Approximate values: calculated results with some random noise added.

Going by approximate HSE06, the (-2/0) CTL below the CBM for Mg on Hf's site next to Sr on Hf's site in monoclinic HfO2 (P21/c) (remark: the host may rearrange around Mg_Hf–Sr_Hf(0); the host may rearrange around Mg_Hf–Sr_Hf(-2)) should be about 4.19 eV.
At the approximate HSE06 level, the (-2/0) CTL below the CBM for Ge on Zr's site next to Ti on Zr's site in monoclinic ZrO2 (P21/c) is about 1.11 eV.
Based on approximate PBE0, the (-3/-2) CTL below the CBM for the vacancy–hafnium complex (Va_Al–Hf_Al) in theta-Al₂O₃ (No. 12) (remark: at or just beyond a band edge in HSE06) is estimated at -0.36 eV.
As for Pt on Si's site next to interstitial F in diamond cubic Si (Fd-3m), the (-1/0) CTL below the CBM with approximate HSE06 comes out at 0.36 eV.
The (-7/-6) CTL below the CBM that approximate HSE06 assigns to the tantalum–strontium complex (Ta_Hf–Sr_Hf) in ferroelectric orthorhombic HfO₂ (remark: some electrons of Sr_Hf–Ta_Hf(-6) may be the host's own; Sr_Hf–Ta_Hf(-6) may not be converged; Sr_Hf–Ta_Hf(-7) may not be converged; some electrons of Sr_Hf–Ta_Hf(-7) may be the host's own) is about -0.16 eV.
The approximate HSE06 functional places the (-1/0) CTL below the CBM for F on S's site next to interstitial H in 2H-MoS2 (P63/mmc) at about 0.75 eV.
Method: approximate HSE06; property: (-1/0) CTL below the CBM; structure: the titanium–phosphorus complex (Ti_Mo–P_S) in 2H-MoS₂ (No. 194) (remark: at or just beyond a band edge in HSE06); value: 1.14 eV.
Next is Mg on Sc's site next to a vacancy of O in cubic Sc2O3 (Ia-3) (remark: at or just beyond a band edge in HSE06), where approximate PBE0 puts the (-2/-1) CTL below the CBM at 0.7 eV.
In this work, the (-1/0) CTL below the CBM for Fe on Ga's site next to a vacancy of Ga in wurtzite GaN (P63mc) at the approximate HSE06 level is 1.84 eV.
[approximate HSE06] The (+3/+4) CTL below the CBM for the niobium–carbon complex (Nb_Hf–C_O) in monoclinic HfO₂ is about 3.5 eV.
Checked the approximate HSE06 (-1/0) CTL below the CBM for the silicon–lanthanum complex (Si_Hf–La_Hf) in hafnon (HfSiO₄) and got about 5.98 eV.
Within the approximate HSE06 approximation, the (-1/0) CTL below the CBM for Ta on Hf's site in HfZrO4 (Pc, an ordered alloy) takes the value about 0.6 eV.
Approximate HSE06 predicts the (-1/0) CTL below the CBM for the aluminum–aluminum complex (Al_Ge–Al_Ge) in Ge (remark: Al_Ge–Al_Ge(0) may not be converged) to be 0.3 eV.
With approximate HSE06, the donor ionization energy (0/+1) for the lanthanum–lanthanum complex (La_Al–La_Al) in sapphire (Al₂O₃) is about 7.23 eV.
In approximate HSE06, the (-1/0) CTL below the CBM associated with the gallium–calcium complex (Ga_Al–Ca_Al) in AlN is about 4.4 eV.
According to approximate HSE06, the (-2/0) CTL below the CBM for the lanthanum–lanthanum complex (La_Hf–La_Hf) in HfO₂ (No. 29) equals about 5.3 eV.
Method: approximate HSE06; property: donor ionization energy (0/+1); structure: the zinc–zinc complex (Zn_Ga–Zn_Ga) in InGaZnO₄ (No. 10, an ordered alloy); value: 3.0 eV.
